# A fitted model's guesses for materials that may not exist (not first-principles results)

[ML-r²SCAN] NaSnOsBiO6 [F-43m], (100) surface: surface energy = 0.89 J m⁻²
[ML-r²SCAN] Sr5Ra4Ge [#123], (1 0 5) surface plane: workfunction = 2.46 eV
[ML-r2SCAN+rVV10] Rb2ZrSe3 [#63], neutral selenium vacancy (VSe), Se-rich: energy of formation = 3.89 eV
[ML-r²SCAN] LaScMn8Rh [#166]: shear modulus of elasticity = 51 GPa